Within ML-DFT (r2SCAN), the (311) face of orthorhombic Sc₂C (discandium carbide) (Pbcn) is found to have a half the trace of the surface stress tensor (tensile positive) of 0.93 N/m.
The (001) surface of RbC4O3N2H4Cl (P21/c) was studied in ML-r2SCAN+U, where its half the trace of the surface stress tensor (tensile positive) equals 0.11 N/m.
Within ML-DFT (r2SCAN), the (103) face of tetragonal Ba₂Cu₃O₄F₂ (I4/mmm) is found to have a half the trace of the surface stress tensor (tensile positive) of 0.35 N/m.
Within ML-DFT (r2SCAN), the (001) face of tetragonal Ca₅Ag₃ (I4/mcm) is found to have a half the trace of the surface stress tensor (tensile positive) of 0.12 N/m.
Within ML-DFT (r2SCAN), the (111) face of B1 potassium fluoride is found to have a half the trace of the surface stress tensor (tensile positive) of 0.20 N/m.
Within ML-DFT (r2SCAN), the (100) surface of LuCrO3 (Imma) is found to have a half the trace of the surface stress tensor (tensile positive) of 0.81 N/m.
The (110) face of monoclinic Cs₃Ba₂CaMg₄As₂F₁₁ (C2/c) was studied in ML-DFT (r2SCAN), where its half the trace of the surface stress tensor (tensile positive) equals 0.15 N/m.
The (103) face of tetragonal YCr₂Ge₂ (I4/mmm) was studied in ML-DFT (r2SCAN), where its half the trace of the surface stress tensor (tensile positive) equals 0.72 N/m.
Within ML-DFT (r2SCAN), the (2-1-13) face of trigonal S₆Ni₂Ag (P-31m) is found to have a half the trace of the surface stress tensor (tensile positive) of 0.66 N/m.
The (010) surface of BiAsSe (C2/m) was studied in ML-r2SCAN+rVV10, where its half the trace of the surface stress tensor (tensile positive) equals 0.20 N/m.
Within ML-DFT (r2SCAN), the (001) face of monoclinic GaMn₄Se₈ (C2/m) is found to have a half the trace of the surface stress tensor (tensile positive) of 0.56 N/m.
Within ML-DFT (r2SCAN), the (10-10) surface of LaMg4Cu (P-62m) is found to have a half the trace of the surface stress tensor (tensile positive) of 0.44 N/m.
Within ML-DFT (r2SCAN), the (101) face of orthorhombic Ba₃(HfO₃)Br₄ (Pnma) is found to have a half the trace of the surface stress tensor (tensile positive) of 0.23 N/m.
The (10-10) face of trigonal Ca₃Al₃TaGe₂O₁₄ (P321) was studied in ML-DFT (r2SCAN), where its half the trace of the surface stress tensor (tensile positive) equals -1.42 N/m.
Within ML-DFT (r2SCAN), the (011) face of orthorhombic SrCuNb₂O₇ (Pnma) is found to have a half the trace of the surface stress tensor (tensile positive) of 0.00 N/m.
Within ML-DFT (r2SCAN), the (010) surface of Zr6O2C (Pnnm) is found to have a half the trace of the surface stress tensor (tensile positive) of 0.92 N/m.
Within ML-DFT (r2SCAN), the (111) face of cubic Ba₆BiO₈ (Fm-3m) is found to have a half the trace of the surface stress tensor (tensile positive) of 0.50 N/m.
Within ML-r2SCAN+U, the (01-18) face of rhombohedral RbCrGeO₄ (R-3m) is found to have a half the trace of the surface stress tensor (tensile positive) of 0.53 N/m.
The (10-14) face of hexagonal YNiSb (P6₃/mmc) was studied in ML-DFT (r2SCAN), where its half the trace of the surface stress tensor (tensile positive) equals 1.09 N/m.
Within ML-DFT (r2SCAN), the (010) face of orthorhombic La₃Hf₈Co₄Ni₃Mo (Ima2) is found to have a half the trace of the surface stress tensor (tensile positive) of 1.32 N/m.
The (010) face of monoclinic Ba₂Zr₆O₁₃ (C2/m) was studied in ML-DFT (r2SCAN), where its half the trace of the surface stress tensor (tensile positive) equals 0.83 N/m.
The (001) face of tetragonal Y₇HfZr₂P₉ (I-42m) was studied in ML-DFT (r2SCAN), where its half the trace of the surface stress tensor (tensile positive) equals 1.28 N/m.
The (10-110) surface of Na2Y2Hg3 (R-3m) was studied in ML-DFT (r2SCAN), where its half the trace of the surface stress tensor (tensile positive) equals 0.39 N/m.
The (001) face of monoclinic LiNb(PO₄)₂ (C2/m) was studied in ML-DFT (r2SCAN), where its half the trace of the surface stress tensor (tensile positive) equals -0.56 N/m.
Within ML-r2SCAN+rVV10, the (11-2) face of monoclinic La₆TiAs₂Se₃ (C2/m) is found to have a half the trace of the surface stress tensor (tensile positive) of 0.77 N/m.
The (30-31) face of hexagonal CeNi₂Zn₃ (P6/mmm) was studied in ML-DFT (r2SCAN), where its half the trace of the surface stress tensor (tensile positive) equals 1.07 N/m.
The (111) face of cubic Sc₃AlC (Pm-3m) was studied in ML-DFT (r2SCAN), where its half the trace of the surface stress tensor (tensile positive) equals -0.01 N/m.
The (110) face of tetragonal Sr₅Si₂Bi (I4/mcm) was studied in ML-DFT (r2SCAN), where its half the trace of the surface stress tensor (tensile positive) equals 0.46 N/m.
The (110) face of monoclinic La₅Ni₂ (C2/c) was studied in ML-DFT (r2SCAN), where its half the trace of the surface stress tensor (tensile positive) equals 0.64 N/m.
Within ML-DFT (r2SCAN), the (0001) face of rhombohedral Cd₂Pd₃P (R-3m) is found to have a half the trace of the surface stress tensor (tensile positive) of 1.32 N/m.
The (0001) surface of Nd2TeO2 (P-3m1) was studied in ML-r2SCAN+rVV10, where its half the trace of the surface stress tensor (tensile positive) equals 3.49 N/m.
The (001) face of monoclinic AgTiO(AsO₄) (C2/c) was studied in ML-DFT (r2SCAN), where its half the trace of the surface stress tensor (tensile positive) equals 0.32 N/m.